{"compound": "LaNb", "space_group": "Pm-3m", "method": "ML-r2SCAN", "E_f [eV per atom]": 0.3}
{"compound": "Al₄S₃Se", "space_group": "P6₃/mmc, #194", "method": "ML-r2SCAN+rVV10", "E_f [eV per atom]": -1.0}
{"compound": "Zr12Zn3GaIr4", "space_group": "P2/c", "method": "ML-r2SCAN", "E_f [eV per atom]": -0.6}
{"compound": "Cd₄ZnS₅", "space_group": "P6₃mc, #186", "method": "ML-r2SCAN", "E_f [eV per atom]": -0.8}